Estimates for ideal, clean interfaces

1. Im-3m W(110) on Cmc21 Cs2Se3(010): estimated r2SCAN+rVV10 (remark: this method failed a lab check: work of separation) work of separation per unit area 1.89 J/m^2
2. trigonal CaI₂(0001) on tetragonal CuGaS₂(110): estimated r2SCAN+rVV10 work of separation per unit area 0.19 J/m^2
3. P63/mmc Pt2Si3(0001) on R3m InSe(0001): estimated r2SCAN+rVV10 (remark: this method failed a lab check: work of separation) work of separation per unit area 0.75 J/m^2
4. orthorhombic PtSi(100) on orthorhombic KCuO₂(010): estimated r2SCAN+rVV10 (remark: this method failed a lab check: work of separation) work of separation per unit area 0.44 J/m^2
5. P4/mmm Sr2Nb5O9(001) on Fm-3m Co2FeAl(100): estimated r2SCAN+rVV10 work of separation per unit area 3.13 J/m^2
6. Pm-3m LaSn3(111) on Fd-3m ZnCr2O4(111): estimated r2SCAN+rVV10 (remark: this method failed a lab check: work of separation) work of separation per unit area 1.42 J/m^2
7. tetragonal V₃B₂(110) on cubic YB₆(110): estimated r2SCAN+rVV10 work of separation per unit area 4.81 J/m^2
8. NaCl-type ThGe(100) on cubic ErSb(100): estimated r2SCAN+rVV10 work of separation per unit area 1.67 J/m^2
9. cubic ZrRh₃(111) on hexagonal GaS(0001): estimated r2SCAN+rVV10 (remark: this method failed a lab check: work of separation) work of separation per unit area 1.35 J/m^2
10. bcc K(100) on trigonal Er₂O₂Se(0001): estimated r2SCAN+rVV10 (remark: this method failed a lab check: work of separation) work of separation per unit area 0.6 J/m^2
11. R-3m Sb(01-15) on R-3m Sb2Te3(0001): estimated r2SCAN+rVV10 (remark: this method failed a lab check: work of separation) work of separation per unit area 0.24 J/m^2
12. P6/mmm ThNi2(10-11) on Pna21 ZnSiN2(100): estimated r2SCAN+rVV10 (remark: this method failed a lab check: work of separation) work of separation per unit area 3 J/m^2